# Output of a DFT surrogate for known or invented materials

ML-r2SCAN+rVV10 run on trigonal MgSe2O6F2 [No. 147] finished: hydrostatic bulk modulus = 18 GPa
ML-DFT (r2SCAN) run on cubic Mg4LaCa [No. 216] finished: hydrostatic bulk modulus = 34 GPa
ML-DFT (r2SCAN) run on trigonal MoGa2Ba3O9 [No. 164] finished: hydrostatic bulk modulus = 155 GPa
ML-DFT (r2SCAN) run on orthorhombic SnPtYb [No. 38] finished: hydrostatic bulk modulus = 95 GPa
ML-DFT (r2SCAN) run on monoclinic Au4ZnPd [No. 11] finished: hydrostatic bulk modulus = 150 GPa
ML-DFT (r2SCAN) run on tetragonal Tc2CaGe2 [No. 139] finished: hydrostatic bulk modulus = 110 GPa
ML-DFT (r2SCAN) run on Y6C4Te [Cmcm] finished: hydrostatic bulk modulus = 94 GPa
ML-DFT (r2SCAN) run on monoclinic Sc6SiP2Te3 [No. 12] finished: hydrostatic bulk modulus = 79 GPa
ML-r2SCAN+U run on orthorhombic Cr5AlCaP4O18 [No. 31] finished: hydrostatic bulk modulus = 99 GPa
ML-DFT (r2SCAN) run on monoclinic Sc6SiPb2S7 [No. 5] finished: hydrostatic bulk modulus = 63 GPa
ML-DFT (r2SCAN) run on orthorhombic Mo3W4Nb [No. 47] finished: hydrostatic bulk modulus = 286 GPa
ML-DFT (r2SCAN) run on orthorhombic ScPdZnF7 [No. 47] finished: hydrostatic bulk modulus = 93 GPa